Estimated by a model fitted to DFT

crystal	theory	remark	work of separation [J/m2]
I41md NbAs(001) on I-4 BPO4(100)	surrogate r2SCAN+rVV10	this method failed a lab check: work of separation	1.14
cubic PtAl(110) on a cubic GeTe(110) substrate	surrogate r2SCAN+rVV10	this method failed a lab check: work of separation	1.63
Sc(0001) on HfC(110) (rock salt structure)	surrogate r2SCAN+rVV10	this method has passed no lab check, and failed one on pairs that react	4.59
orthorhombic GdScO3(110) on an orthorhombic AlGaN2(100) [wurtzite (11-20)] substrate	surrogate r2SCAN+rVV10	-	2.58
cubic TiC(100) on a cubic TmAu(100) substrate	surrogate r2SCAN+rVV10	-	2.76
Cmcm Al2TiO5(010) on P63/mmc MoTe2(0001)	surrogate r2SCAN+rVV10	-	0.36
Pm-3m HoTl(110) on Imm2 SrSi6N8(110)	surrogate r2SCAN+rVV10	this method failed a lab check: work of separation	2.71
rhombohedral RbHoS2(0001) on a trigonal Pr2O3(0001) substrate	surrogate r2SCAN+rVV10	-	0.21
cubic NbIr3(100) on an orthorhombic CuSe2(101) substrate	surrogate r2SCAN+rVV10	-	3.63
Bi(0001)/TaN(001) (rock salt structure) stack	surrogate r2SCAN+rVV10	this method has passed no lab check, and failed one on pairs that react	1.01
rhombohedral Mo3Te4(10-11) on a trigonal GeO2(01-11) substrate	surrogate r2SCAN+rVV10	this method failed a lab check: work of separation	1.05
cubic ZrW2(111) on a rhombohedral NaRhO2(0001) substrate	surrogate r2SCAN+rVV10	this method failed a lab check: work of separation	1.96